{"formula": "Al6Zn2CuSi3", "sg": "P-1", "xc": "ML-r2SCAN", "abs(P(EF)) [%]": 3}
{"formula": "Zr5Ti6P3N2", "sg": "Imm2", "xc": "ML-r2SCAN", "minimum unscreened plasma energy over polarizations [eV]": 1.7}